Si and Y on each other's sites in Y8OsSi7O28 [Cm] (charge: 0) was studied in ML-r²SCAN, where its E_f (close antisite pair) equals 3.54 eV. The Tl_K–K_Tl double antisite in K2TlSbTe3 [P213] (charge: 0) was studied in ML-r²SCAN, where its E_f (close antisite pair) equals 0.19 eV.